Surrogate-model predictions for materials that may not exist (not calculations).

Within ML-r2SCAN with HSE06 band edges, substitutional Rh on the O site (RhO) in MgZnO$_2$ (Pmc2$_1$, no. 26) (defect formation energy minimized over growth conditions) (remark: further charges may be stable) is found to have a formation energy for E$_F$ in the middle of the band gap of 3.82 eV.
Within ML-r2SCAN, a (100) slab of CaMgSi$_2$P$_4$ (I$\bar{4}$, no. 82) is found to have a surface formation energy of 0.80 J m-2.
Substitutional N on the Si site (NSi) in CaZnSi$_2$O$_6$ (C2/c, no. 15) was studied in ML-r2SCAN with HSE06 band edges (remark: further charges may be stable), where its charge-state transition level (0/−1) referenced to the VBM equals 2.93 eV.
Within ML-HSE06 + SOC, the InGaAs (In fraction 0.4375)/Hg$_{0.0625}$Zn$_{0.9375}$Se$_{0.375}$Te$_{0.625}$ interface, (001) orientation, at the in-plane lattice constant of InP (remark: this method failed a lab check) is found to have an E$_c$(second layer) - E$_c$(first layer) of 0.84 eV.
A (001) slab of Pd$_5$AuP (P4/mmm, no. 123) was studied in ML-r2SCAN, where its surface formation energy equals 1.36 J m-2.
Within ML-LDA, a (210) slab of Y$_2$ScSb$_2$ (P4/mbm, no. 127) is found to have a work function Φ of 3.70 eV.
Within ML-r2SCAN, largely disordered Pt$_3$Sr deposited on amorphous HfO$_2$, interfacial oxygen 4.5 nm⁻² (remark: a learned potential made the glass; this method failed a lab check) is found to have a metal gate effective work function of 4.97 eV.
Within ML-PBEsol, the (01-12) surface of W7Ru (R-3m) is found to have a surface formation energy of 3.52 J m-2.
SrCo2(PO4)2 (P21/c) was studied in ML-r2SCAN+U and HSE06, where its ε(0) equals 6.9.
Substitutional Al on the Mg site (AlMg) in MgZn$_7$O$_8$ (Cm, no. 8) was studied in ML-r2SCAN with HSE06 band edges (remark: further charges may be stable), where its charge-state transition level (+1/0) referenced to the VBM equals 2.80 eV.
Zr$_3$PdZn$_4$ (P4/mmm, no. 123) was studied in ML-r2SCAN, where its predicted VBM–CBM gap equals 0.00 eV.
Within ML-HSE06, a Cd-site vacancy (VCd) in CdZnS$_2$ (Cm, no. 8) (remark: further charges may be stable) is found to have a charge-state transition level (0/−1) referenced to the VBM of 0.91 eV.